These calculated values have been blurred a little, so none is exact.

The approximate HSE06 hybrid DFT binding energy (energy cost of separating the pair) for neutral pair from neutral constituents for N replacing As next to Te replacing As in As1 Ga1 is about 0.26 eV.
The approximate HSE06 hybrid DFT prediction for the binding energy (energy cost of separating the pair) for neutral pair from neutral constituents of an oxygen–titanium divacancy in antiferrodistortive SrTiO3 (remark: sensitive to the host's soft mode; the perfect host can distort, which the reference lacks; the host may rearrange around v_O–v_Ti(0); the host may rearrange around v_Ti(0); v_Ti can rearrange into a lower defect) is 5.15 eV.
If you need the binding energy (energy cost of separating the pair) for neutral pair from neutral constituents for S replacing N next to the N vacancy in c-BN (remark: S_N–v_N(0) can rearrange into a lower defect; S_N–v_N can rearrange into a lower defect; v_N can rearrange into a lower defect), approximate HSE06 hybrid DFT gives about 3.3 eV.
The entry for Si replacing Ga next to Zr replacing Ga in monoclinic Ga2O3 records the approximate HSE06 hybrid DFT binding energy (energy cost of separating the pair) for neutral pair from neutral constituents as about -0.31 eV.
The binding energy (energy cost of separating the pair) for neutral pair from neutral constituents that approximate HSE06 hybrid DFT assigns to Nb on Mo's site next to O on S's site in 2H-MoS2 (P63/mmc) is about -0.1 eV.
In approximate HSE06 hybrid DFT, the binding energy (energy cost of separating the pair) for neutral pair from neutral constituents associated with Cl on O's site next to La on Al's site in α-Al2O3 (R-3c) is 0.24 eV.
Result for Sn replacing Hf next to the O vacancy in monoclinic HfO2, approximate HSE06 hybrid DFT level, binding energy (energy cost of separating the pair) for neutral pair from neutral constituents: about 1.7 eV.
The approximate HSE06 hybrid DFT number for the binding energy (energy cost of separating the pair) for neutral pair from neutral constituents of As on Ga's site next to In on Ga's site in zinc-blende GaAs (F-43m) is -0.2 eV.
For C on O's site next to Ge on Ga's site in β-Ga2O3 (C2/m), the binding energy (energy cost of separating the pair) for neutral pair from neutral constituents expected from approximate HSE06 hybrid DFT is 1.17 eV.
Going by approximate HSE06 hybrid DFT, the binding energy (energy cost of separating the pair) for neutral pair from neutral constituents for As replacing N next to Zn replacing Ga in Ga1 N1 (remark: As_N–Zn_Ga can rearrange into a lower defect) should be about 1.52 eV.
The entry for La replacing Hf next to La replacing Hf in monoclinic HfO2 (#14) (remark: the host may rearrange around La_Hf–La_Hf(0)) records the approximate HSE06 hybrid DFT binding energy (energy cost of separating the pair) for neutral pair from neutral constituents as about 1.21 eV.
Method: approximate HSE06 hybrid DFT; property: binding energy (energy cost of separating the pair) for neutral pair from neutral constituents; structure: C on Si's site next to N on O's site in alpha-quartz SiO2 (P3221); value: 0.89 eV.
Applied to Zr replacing Si next to Zr replacing Si in α-quartz SiO2 (#154), approximate HSE06 hybrid DFT gives the binding energy (energy cost of separating the pair) for neutral pair from neutral constituents as about -0.13 eV.
Modelling substitutional Al next to substitutional O in cubic diamond (C) with approximate HSE06 hybrid DFT, one finds that the binding energy (energy cost of separating the pair) for neutral pair from neutral constituents is about 5.46 eV.
At the approximate HSE06 hybrid DFT level, the binding energy (energy cost of separating the pair) for neutral pair from neutral constituents for O replacing N next to O replacing N in β-Si3N4 (remark: the host may rearrange around O_N(0)) is about 1.7 eV.
The short answer is that the approximate HSE06 hybrid DFT binding energy (energy cost of separating the pair) for neutral pair from neutral constituents for B on Si's site next to P on Si's site in β-Si3N4 (P63/m) is about 4.50 eV.
At the approximate HSE06 hybrid DFT level, the binding energy (energy cost of separating the pair) for neutral pair from neutral constituents for Na on Zn's site next to a vacancy of O in wurtzite ZnO (P63mc) (remark: a level of Na_Zn may be missing) is about 2.87 eV.
